Estimated by a model fitted to DFT

crystal & functional & remark & ideal work of separation (W$_{sep}$) [J/m²] \\
\hline
AgBr(110) covered by Ti$_{3}$Se$_{4}$(10-10) & ML-r²SCAN+rVV10 & this method failed a lab check: work of separation & 1.07 \\
P63/mcm Hf5Si3(10-11) on I4/mcm Ta2B(101) & ML-r²SCAN+rVV10 & - & 4.49 \\